Estimates for ideal, clean interfaces

formula & theory & remark & work of separation [J/m²] \\
\hline
film of La$_2$BiO$_2$(101) on SrZn$_2$P$_2$(0001) & ML-estimated r2SCAN+rVV10 & this method failed a lab check: work of separation & 0.93 \\
P63/mmc Tb(0001) on Fm-3m ScS(100) & ML-estimated r2SCAN+rVV10 & - & 1.63 \\
Co(0001) on Si2N2O(010) (sinoite structure) & ML-estimated r2SCAN+rVV10 & this method failed its lab check & 2.46 \\
film of dihafnium silicide (101) on Ti$_3$InN(100) & ML-estimated r2SCAN+rVV10 & - & 3.36 \\
Im-3m Ir3Ge7(110) on R-3m RbLaS2(0001) & ML-estimated r2SCAN+rVV10 & this method failed a lab check: work of separation & 0.33 \\
film of tantalum diboride (10$\bar{1}$1) on ruthenium(10$\bar{1}$0) & ML-estimated r2SCAN+rVV10 & - & 4.83 \\
film of hafnium carbide (100) on zirconium silicon sulfide (001) & ML-estimated r2SCAN+rVV10 & - & 0.8 \\
film of tellurium dioxide (101) on lutetium phosphate (110) & ML-estimated r2SCAN+rVV10 & - & 0.55 \\
film of praseodymium nitride (100) on sodium hydride (100) & ML-estimated r2SCAN+rVV10 & - & 0.42 \\
I4/mcm Cr5B3(001) on Pm-3m K3OI(100) & ML-estimated r2SCAN+rVV10 & this method failed a lab check: work of separation & 2.1 \\
film of Nb$_5$N$_6$(10$\bar{1}$0) on Nb$_3$Se$_4$(10$\bar{1}$0) & ML-estimated r2SCAN+rVV10 & - & 2 \\
R32 Ni3Se2(10-11) on Pnma CoB(110) & ML-estimated r2SCAN+rVV10 & - & 2.21 \\
Pm-3m NbIr3(100) on Pm-3n Mo3Ge(100) & ML-estimated r2SCAN+rVV10 & - & 4.75 \\
film of PaIr$_3$(100) on AlB2-type yttrium disilicide (10$\bar{1}$1) & ML-estimated r2SCAN+rVV10 & - & 4.5 \\
film of molybdenum monocarbide (10$\bar{1}$1) on YGe(010) & ML-estimated r2SCAN+rVV10 & - & 3.35 \\
film of cubic strontium zirconate (110) on indium nitride (11$\bar{2}$0) & ML-estimated r2SCAN+rVV10 & - & 1.51 \\
calcium(001)/zircon-structured zirconium silicate (100) interface & ML-estimated r2SCAN+rVV10 & this method failed a lab check: a work of adhesion's change between two substrates & 1.36 \\
film of AlB2-type yttrium disilicide (10$\bar{1}$1) on RbNdSe$_2$(0001) & ML-estimated r2SCAN+rVV10 & this method failed a lab check: work of separation & 0.26 \\
film of potassium tetrachloroplatinate (201) on calcium orthogermanate (100) & ML-estimated r2SCAN+rVV10 & - & 0.49 \\
film of gallium(III) selenide (010) on cubic carbon(110) & ML-estimated r2SCAN+rVV10 & - & 1.16 \\
film of platinum silicide (101) on rubidium oxide (111) & ML-estimated r2SCAN+rVV10 & this method failed a lab check: work of separation & 0.68 \\
film of tantalum digermanide (0001) on beryllium sulfide (110) & ML-estimated r2SCAN+rVV10 & this method failed a lab check: work of separation & 0.75 \\
scandium(0001)/titanium dioxide (110) (rutile type) interface & ML-estimated r2SCAN+rVV10 & this method failed a lab check: a work of adhesion's change between two substrates & 3.57 \\
film of technetium(0001) on antimony telluride (0001) & ML-estimated r2SCAN+rVV10 & this method failed a lab check: work of separation & 1.77 \\
Cmcm YGe(001) on Pnma PdSi(101) & ML-estimated r2SCAN+rVV10 & - & 1.99 \\
film of gold(111) on silver(110) & ML-estimated r2SCAN+rVV10 & - & 2.15 \\
film of hafnium diboride (10$\bar{1}$1) on Ru$_2$Si(010) & ML-estimated r2SCAN+rVV10 & - & 4.37 \\
film of calcium peroxide (001) on YCuS$_2$(100) & ML-estimated r2SCAN+rVV10 & - & 0.51 \\
film of PdGa(110) on silicon ditelluride (0001) & ML-estimated r2SCAN+rVV10 & - & 1.23 \\
indium(101)/orthorhombic perovskite-structured calcium stannate (001) interface & ML-estimated r2SCAN+rVV10 & this method failed a lab check: a work of adhesion's change between two substrates & 0.99 \\
film of titanium trialuminide (112) on bismuth oxyfluoride (001) & ML-estimated r2SCAN+rVV10 & this method failed a lab check: work of separation & 1.07 \\
film of Ti$_3$AlN(100) on Ca$_4$As$_2$O(001) & ML-estimated r2SCAN+rVV10 & this method failed a lab check: work of separation & 1.1 \\